Predictions of a model fitted to DFT for materials that may not exist (not simulated directly)

Formula  Space group  Method  Estimated direct band gap [eV]
C6H12Li2O12Se2  P-1  ML-r2SCAN+rVV10  3.35
CeNi(AsO4)2  I-4m2  ML-DFT-HSE06  2.81
MgLa2VO6  P-1  ML-DFT-HSE06  2.72
Li4PbCu3F12  Im-3  ML-DFT-r2SCAN  1.84
B5H11Cl2N3  P2_1  ML-r2SCAN+rVV10  5.33
Cs2NaLaHF5  Cmcm  ML-DFT-HSE06  6.17
Mn2V3O8  C2/m  ML-r2SCAN+U+rVV10  1.02
MgZnS2  Pnna  ML-HSEsol  3.94
CdSeCl  P-1  ML-r2SCAN+rVV10  1.73
CdSnMn3O8  Cm  ML-r2SCAN+U  1.07
RaB2O4  C2/m  ML-DFT-r2SCAN  5.04
Cs3RbOs2O8  P-3m1  ML-DFT-HSE06  2.56
CeYO2Te  I4mm  ML-DFT-HSE06  2.55
Pu2NbF8  C2/m  ML-r2SCAN+U  0.38
Rb6CaCl8  Fm-3m  ML-r2SCAN+rVV10  5.56
CuPbO2  R-3m  ML-r2SCAN+U  1.54
Li2ZnF4  Fd-3m  ML-DFT-HSE06  7.83
LaCrF7  P21/c  ML-DFT-r2SCAN  0.90
ZnIn4P4S  R3m  ML-DFT-HSE06  1.43
Ba3Sr3Sb2N2  R-3  ML-r2SCAN+rVV10  1.01
C6H4Cl2O7U  P2_12_12_1  ML-r2SCAN+rVV10  2.46
Cs4USi2MoN8  F-43m  ML-DFT-r2SCAN  1.42
Ba8AsP3Cl4  R-3m  ML-DFT-HSE06  1.67
RbKCo2H8  R-3  ML-DFT-HSE06  4.22